Estimates for ideal, clean interfaces

Task: estimate the estimated r2SCAN+rVV10 result for niobium-tin(100) [Pm3̄n] on a platinum(100) [Fm3̄m] substrate.
Answer: ideal work of separation 5.66 J m⁻²

Task: estimate the estimated r2SCAN+rVV10 result for P21/m ZrS3(001) on F-43m BN(110).
Answer: ideal work of separation 0.41 J m⁻²

Q: What does estimated r2SCAN+rVV10 give for Ti₅Se₄(110) [I4/m] on a lanthanum tristannide (111) [Pm3̄m] substrate?
A: The ideal work of separation is 0.98 J m⁻².

Task: estimate the estimated r2SCAN+rVV10 result for Ba₃As₂O₈(011̄2) [R3̄m] on a bismuth tantalate (010) [Pnna] substrate.
Answer: ideal work of separation 0.79 J m⁻²